ML-r2SCAN meta-GGA predicts that Ba4ZnO5 (I4) has an optical permittivity ε_opt of 4.05.
ML-r²SCAN with HSE06 band edges gives an interstitial Mg atom in rhombohedral Zr3O3N2 (R-3) (in the growth regime where the defect forms most readily) (remark: further charges may be stable) a formation energy with the Fermi level at midgap of 0.46 eV.
ML-r²SCAN+rVV10 with HSE06 band edges gives a Ho(10-11) (P63/mmc)/CaF2(111) (Fm-3m) Schottky contact (remark: this method failed a lab check; 4f levels left out) an Ec − EF at the interface of 1.69 eV.
ML-r2SCAN meta-GGA gives amorphous silicon tantalum scandium oxynitride (Ta/(Si+Ta+Sc) = 0.24, Sc/(Si+Ta+Sc) = 0.12, N/(N+O) = 0.3) (remark: a learned potential made the glass) a predicted energy gap including band tails of 2.69 eV.